Values estimated by a neural network for possibly hypothetical materials

a-Bi–Ta–Ti–O (13.4 at.% Bi, 12.4 at.% Ta, 7.7 at.% Ti and 66.5 at.% O) was studied in ML-r2SCAN+rVV10 (remark: a learned potential made the glass), where its mass per unit volume equals 7.54 g/cc. a-La–Hf–Zr–Te–O (21.4 at.% La, 12.9 at.% Hf, 1.5 at.% Zr, 1.1 at.% Te and 63.1 at.% O) was studied in ML-r2SCAN+rVV10 (remark: a learned potential made the glass), where its mass per unit volume equals 7.21 g/cc. Within ML-r2SCAN+rVV10, a-Hf–La–Al–Ta–O (13.8 at.% Hf, 11 at.% La, 6 at.% Al, 4.6 at.% Ta and 64.6 at.% O) (remark: a learned potential made the glass) is found to have a mass per unit volume of 7.35 g/cc. Within ML-DFT (r2SCAN), WTaCu metallic glass (atomic ratio W:Ta:Cu = 51:26:23) (remark: a learned potential made the glass) is found to have a mass per unit volume of 16.13 g/cc. a-GaGeSbSe (atomic ratio Ga:Ge:Sb:Se = 7:29:24:40) was studied in ML-r2SCAN+rVV10 (remark: a learned potential made the glass), where its mass per unit volume equals 5.17 g/cc. a-Al–Hf–Ti–O (28.1 at.% Al, 8 at.% Hf, 1.9 at.% Ti and 62 at.% O) was studied in ML-r2SCAN+rVV10 (remark: a learned potential made the glass), where its mass per unit volume equals 4.91 g/cc. a-Al–Ta–O–N (29.2 at.% Al, 11.9 at.% Ta, 29.4 at.% O and 29.4 at.% N) was studied in ML-r2SCAN+rVV10 (remark: a learned potential made the glass), where its mass per unit volume equals 5.53 g/cc. a-Te–Si–O (29.3 at.% Te, 4 at.% Si and 66.7 at.% O) was studied in ML-r2SCAN+rVV10 (remark: a learned potential made the glass), where its mass per unit volume equals 5.29 g/cc.